formula	space group	method	mean electron effective mass [electron masses]
Ba3V2Fe2O11	R-3m	ML-r²SCAN+U	8.0
BaHf15O31	P1	ML-r²SCAN	4.8
Cs3Rb6GaP2Se11	I4mm	ML-r²SCAN+rVV10	0.89
MgBeTi2V2O8	Cmc21	ML-r²SCAN+U	5.9
ordered Rb1.5K0.5AgAs	Pm	ML-r²SCAN+rVV10	0.37
ordered Ba1.5Sr0.5MnRuO6	Pc	ML-r²SCAN+U	4.1
Na4P2Se6	P1	ML-r²SCAN+rVV10	0.74
BiHoO3	R3	ML-r²SCAN	1.03
RbAgBr6	P1	ML-r²SCAN+rVV10	0.99
K2YScCr4O16	P3121	ML-r²SCAN	3.8
CsRbPdS2	Imm2	ML-r²SCAN+rVV10	1.12
Y7HfGeW7O32	P1	ML-r²SCAN+U+rVV10	5.4
Mg3ZnO4	P4/mmm	ML-r²SCAN	0.34
Fe3TiRu2(PO4)6	R3	ML-r²SCAN+U	23.9
ordered Sr0.5Ca0.5SnO3	R-3m	ML-r²SCAN, without spin-orbit coupling, over all directions	0.35
potassium hexafluorophosphate	C2/m	ML-r²SCAN	0.66